Surrogate-model predictions

{"compound": "ZrO2", "space_group": "P42/nmc", "system": "Au migration by the interstitial mechanism, tetragonal, charge +2", "method": "ML-predicted DFT (r2SCAN)", "migration barrier [eV]": 1.91}
{"compound": "HfO2", "space_group": "Pca21", "system": "Fe_Hf-V_Hf complex", "method": "ML-estimated hybrid DFT (HSE06)", "remark": "shallow levels aren't counted", "transition level below conduction band (-5/-6) [eV]": 2}